Machine-learning estimates, not calculations

Within estimated r2SCAN+rVV10, Sr2B2O5(001)/CuGaS2(110) is found to have a work of separation of 0.95 J/m².

Within estimated r2SCAN+rVV10, P63/mmc Tc(10-11) on Pnma BaBr2(101) (remark: this method failed a lab check: work of separation) is found to have a work of separation of 0.86 J/m².

Within estimated r2SCAN+rVV10, ErSb(100)/MgF2(100) (remark: this method failed a lab check: work of separation) is found to have a work of separation of 0.51 J/m².

SrGa4(112)/NbPd3(001) was studied in estimated r2SCAN+rVV10, where its work of separation equals 2.98 J/m².

LaZn(100)/Ni2B(211) was studied in estimated r2SCAN+rVV10, where its work of separation equals 3.61 J/m².

GdScO3(001)/SrF2(110) was studied in estimated r2SCAN+rVV10, where its work of separation equals 1.2 J/m².

MoGe2(101)/Sc4C3(110) was studied in estimated r2SCAN+rVV10 (remark: this method failed a lab check: work of separation), where its work of separation equals 2.69 J/m².

FeRh(110)/Tl(10-10) was studied in estimated r2SCAN+rVV10, where its work of separation equals 1.78 J/m².

Within estimated r2SCAN+rVV10, NdSF(001)/MgSe2(100) is found to have a work of separation of 0.6 J/m².

Within estimated r2SCAN+rVV10, CuS2(100)/ZnSnP2(100) (remark: this method failed a lab check: work of separation) is found to have a work of separation of 0.66 J/m².

Within estimated r2SCAN+rVV10, Tl(0001) on top of CaTiO3(001) (orthorhombic perovskite type) (remark: this method failed a lab check: a work of adhesion's change between two substrates) is found to have a work of separation of 0.45 J/m².

Within estimated r2SCAN+rVV10, P63/mmc Co(10-10) on P63/mmc Ru(10-10) is found to have a work of separation of 4.57 J/m².

ScRh3(100)/NaBr(100) was studied in estimated r2SCAN+rVV10 (remark: this method failed a lab check: work of separation), where its work of separation equals 0.56 J/m².

BaCu2S2(101)/La2O2Te(101) was studied in estimated r2SCAN+rVV10, where its work of separation equals 0.88 J/m².

Pm-3n Mo3Ga(110) on Fd-3m Fe3O4(110) was studied in estimated r2SCAN+rVV10, where its work of separation equals 3.38 J/m².

Within estimated r2SCAN+rVV10, Ni2B(110)/LuPd(111) is found to have a work of separation of 3.75 J/m².